ML estimates for known or invented materials

ML-r²SCAN+rVV10 with HSE06 band edges run on CuZn(110) deposited on TiO2-terminated BaTiO3(001) finished: electron barrier = 0.04 eV
ML-r²SCAN+rVV10 with HSE06 band edges run on CuAu(101) deposited on CeO2(110) finished: electron barrier = 1.07 eV
ML-r²SCAN+rVV10 with HSE06 band edges run on Sn(100) deposited on LaScO3(100) finished: electron barrier = 2.18 eV
ML-r²SCAN+rVV10 with HSE06 band edges run on Cu(001) deposited on Sr-terminated SrHfO3(010) finished: electron barrier = 2.42 eV